README: all listed values are machine-learned estimates of what the stated method would give and should not be cited as calculations or measurements. Some random noise has been added.

We consider the (H_Ge + Zr_Ge) complex in zinc-blende SiGe (atomically ordered alloy), for which the ML-estimated DFT-HSE06 binding energy (positive if they attract) (between neutral defects) is about 2.1 eV.
Turning to Zr on Ge's site next to interstitial Zr in diamond-cubic Ge (Fd-3m), the ML-estimated DFT-HSE06 pair binding energy for neutral pair from neutral constituents (isolated defects minus complex) amounts to 2.2 eV.
Our ML-estimated DFT-r2SCAN estimate of the interfacial work of separation for Ir (001) in contact with RuO2 (110) across an interface containing B at 7.7 atoms per nm² (remark: not checked against measurements) is 2.0 J m-2.
The ML-estimated DFT-HSE06 binding energy (positive if they attract) (between neutral defects) for Br on Se's site next to Zn on W's site in 2H-WSe2 (P63/mmc) is 1.7 eV.
Within the ML-estimated DFT-HSE06 approximation, the binding energy (positive if they attract) (between neutral defects) for the Sr–Br complex (Sr(Zn)–Br(O)) in wurtzite ZnO takes the value 0.33 eV.
With exchange and correlation described by ML-estimated DFT-HSE06, the binding energy of the complex (neutral pair from neutral constituents, energy cost of separating the pair) for the Bi_O–Hf_In complex in bixbyite indium oxide is about 0.26 eV.
Note that the ML-estimated r2SCAN+rVV10 work of separation (relaxed separated slabs minus the joined interface, per unit area, with the impurity on its preferred side) for a layer of Ba (110) on a substrate of MgO (001) with 4.7 atoms/nm² of Cl sandwiched between them (remark: this method failed a lab check: a work of adhesion's change between two substrates) is about 0.4 J m-2.
Here the relaxed work of separation (impurity left on the energetically preferred surface) for the W (110)/TaN-terminated tungsten carbide-type TaN (10-11) interface with O at a dose of 1.1e15 cm^-2 (remark: not checked against measurements) is given by ML-estimated DFT-r2SCAN as about 1.67 J m-2.
The ML-estimated DFT-r2SCAN dopant segregation energy for Ga substituting for Si at the plane of contact between ZrIr3 and Si (111) (remark: an idealized interface) is -1.0 eV.
The E_bind (neutral defects, positive = bound) obtained with ML-estimated DFT-HSE06 for Cr in an interstitial position next to Cu incorporated on the B sublattice in BN (F-43m, no. 216) is 4.28 eV.
The ML-estimated DFT-HSE06 prediction for the pair binding energy (neutral defects, positive if bound) of interstitial N next to interstitial Ni in diamond cubic Si (Fd-3m) is 1.24 eV.
The binding energy (positive if they attract) (between neutral defects) that ML-estimated DFT-HSE06 assigns to the chlorine–chromium complex (Cl_As–Cr_Al) in B3 AlAs is about 0.2 eV.
The ML-estimated DFT-r2SCAN prediction for the interface segregation energy (referenced to the dopant inside the semiconductor, negative if the best interface site attracts it) of one C atom in place of a host Ge atom at the junction of FeGe and Ge (100) (remark: an idealized interface) is -0.9 eV.
For reference, the ML-estimated DFT-HSE06 binding energy E<sub>b</sub> (isolated defects minus complex) for neutral pair from neutral constituents for a substitutional Mg dopant adjacent to a H interstitial (Mg<sub>Si</sub>–H<sub>i</sub>) in Si is 2.15 eV.
The interstitial-to-cluster binding energy that ML-estimated DFT-HSE06 assigns to diamond-cubic Ge containing interstitial Cl attached to a dopant-vacancy complex of composition Se3V (remark: all defects neutral) is about 2.97 eV.
Evaluating the interface segregation energy (lowest-energy interface site minus semiconductor bulk site) for one Nb atom in an interstitial position at the plane of contact between Na (bcc) and SiGe (100) (remark: an idealized interface) with ML-estimated DFT-r2SCAN gives -0.8 eV.
The binding energy (positive if they attract) (between neutral defects) for the cobalt–sulfur complex ($\mathrm{Co_{Ga}}$–$\mathrm{S_{i}}$) in GaInO$_{4}$Zn (#10, an ordered alloy), according to ML-estimated DFT-HSE06, is about 2.16 eV.
ML-estimated DFT-HSE06 | Liᵢ-Auᵢ in zinc-blende ZnSe | Eb (neutral pair from neutral constituents, isolated defects minus complex) | about 1.2 eV
